{"formula": "I4/mmm Hf3Te2(001) on P4/mbm KAlF4(001)", "xc": "ML-r2SCAN+rVV10", "remark": "this method failed a lab check", "work of separation (WoS) [J/m^2]": 0.19}
{"formula": "ZnS(0001)A (P6_3mc) [4H polytype]/BaMg2Bi2(10-11) (P-3m1)", "xc": "ML-r2SCAN+rVV10", "remark": "this method failed a lab check", "work of separation (WoS) [J/m^2]": 0.71}